Properties predicted by machine learning for materials that may not exist (not simulated directly).

Formula  Space group  Method  Plasma energy ħω_p [eV]
Ti₃Pd₄Si₄  No. 47  ML-r2SCAN  1.52
Ir2GeP  Pmc21  ML-r2SCAN  3.57
YPt2Ge  I-43m  ML-r2SCAN  2.01
Ni₅GaSi  No. 123  ML-r2SCAN  3.91
CaRhIr2Mg4  R-3m  ML-r2SCAN  4.03
Ni₂RhTe₄  No. 74  ML-r2SCAN  3.19
TaCuZn  Pnma  ML-r2SCAN  4.02
LaCo₆As₄  No. 187  ML-r2SCAN  1.68
YTi2V4  Immm  ML-r2SCAN  2.20
Ti3Ir4In  P4/mmm  ML-r2SCAN  4.17
Sr2Cu3Zn  Fmmm  ML-r2SCAN  5.02
Sr₃Cu₆Zn₂  No. 229  ML-r2SCAN  3.77